These calculated values have been blurred a little, so none is exact

approximate HSE06 hybrid DFT gives a carbon-on-oxygen substitution next to a tantalum-on-hafnium substitution (C_O–Ta_Hf) in orthorhombic HfO2 (space group Pca21) a trap level E_t − E_v (1-/3-) of 5.12 eV.
approximate HSE06 hybrid DFT gives a gallium-on-hafnium substitution next to a titanium-on-hafnium substitution (Ga_Hf–Ti_Hf) in monoclinic HfO4Zr (space group Pc) (ordered alloy) a binding energy E_b for Ga_Hf× + Ti_Hf× → (Ga_Hf-Ti_Hf)× (energy released on pairing) of 0.44 eV.
approximate HSE06 hybrid DFT predicts that an arsenic-on-nitrogen substitution next to a beryllium-on-gallium substitution (As_N–Be_Ga) in GaN (remark: As_N–Be_Ga can rearrange into a lower defect) has a trap level E_t − E_v (0/1-) of 0.83 eV.
approximate HSE06 hybrid DFT gives P on Si's site next to P on Si's site in diamond cubic Si (space group Fd-3m) a binding energy E_b for P_Si• + P_Si• → (P_Si-P_Si)•• (energy released on pairing) of -0.37 eV.
approximate HSE06 hybrid DFT predicts that Ca on Al's site next to Ge on Al's site in alpha-Al2O3 (space group R-3c) has a binding energy E_b for Ca_Al′ + Ge_Al′ → (Ca_Al-Ge_Al)′′ (energy released on pairing) of -0.25 eV.
approximate HSE06 hybrid DFT predicts that a gallium antisite on the arsenic site next to a selenium-on-arsenic substitution (Ga_As–Se_As) in AsGa (remark: at or just beyond a band edge in HSE06) has a trap level E_t − E_v (2+/1+) of -0.25 eV.
approximate HSE06 hybrid DFT predicts that a vacant hafnium site (Va_Hf) in hafnon (HfO4Si) (remark: the host may rearrange around v_Hf(+2); the host may rearrange around v_Hf(+1)) has a trap level E_t − E_v (2+/1+) of 0.79 eV.
approximate HSE06 hybrid DFT predicts that Al on Y's site next to Zr on Y's site in cubic Y2O3 (space group Ia-3) has a trap level E_t − E_v (1+/0) of 5.23 eV.
approximate HSE06 hybrid DFT gives a carbon-on-silicon substitution next to a vacant nitrogen site (C_Si–Va_N) in beta-N4Si3 (remark: C_Si–v_N can rearrange into a lower defect) a trap level E_t − E_v (1+/0) of 2.95 eV.
approximate HSE06 hybrid DFT gives migration of the beryllium interstitial in bixbyite O3Sc2 (q = +2) a 3D migration energy barrier E_m of 1.6 eV.
approximate HSE06 hybrid DFT predicts that a titanium-on-silicon substitution next to an oxygen interstitial (Ti_Si–O_i) in 4H-CSi (space group P63mc) has a trap depth E_c − E_t (0/2-) of 0.59 eV.
approximate HSE06 hybrid DFT gives a fluorine-on-oxygen substitution next to a vacant lanthanum site (F_O–Va_La) in hexagonal La2O3 (remark: the host may rearrange around F_O–v_La(+1); F_O–v_La can rearrange into a lower defect; the host may rearrange around v_La(0)) a binding energy E_b for F_O• + Va_La× → (F_O-Va_La)• (energy released on pairing) of 0.16 eV.
approximate r2SCAN meta-GGA predicts that As migration by the interstitial mechanism in TiO2 (space group P42/mnm) (rutile, charge +5) (remark: The test that the top is a first-order saddle didn't settle) has an E_m along [0 0 1] of 0.74 eV.
approximate HSE06 hybrid DFT predicts that Al on C's site next to Si on C's site in C (space group Fd-3m) has a binding energy E_b for Al_C′ + Si_C× → (Al_C-Si_C)′ (energy released on pairing) of -3.48 eV.
approximate HSE06 hybrid DFT predicts that a carbon-on-oxygen substitution next to a silicon-on-indium substitution (C_O–Si_In) in bixbyite In2O3 (remark: C_O–Si_In(+3) has rearranged away from the named sites; at or just beyond a band edge in HSE06) has a trap level E_t − E_v (3+/0) of 3.16 eV.
approximate HSE06 hybrid DFT predicts that a germanium-on-gallium substitution next to a vacant oxygen site (Ge_Ga–Va_O) in β-Ga2O3 (remark: Ge_Ga–v_O(+3) has rearranged away from the named sites) has a binding energy E_b for Ge_Ga• + Va_O•• → (Ge_Ga-Va_O)••• (energy released on pairing) of -0.56 eV.
approximate HSE06 hybrid DFT gives an aluminum-on-titanium substitution next to a vacant strontium site (Al_Ti–Va_Sr) in antiferrodistortive O3SrTi (remark: sensitive to the host's soft mode; the perfect host can distort, which the reference lacks; the host may rearrange around Al_Ti–v_Sr(0); the host may rearrange around v_Sr(0)) a binding energy E_b for Fermi level at the host's own trapped hole's level (energy released on pairing) of 0.54 eV.
approximate HSE06 hybrid DFT gives a hafnium-on-aluminum substitution next to a vacant nitrogen site (Hf_Al–Va_N) in AlN a trap level E_t − E_v (1+/0) of 3.35 eV.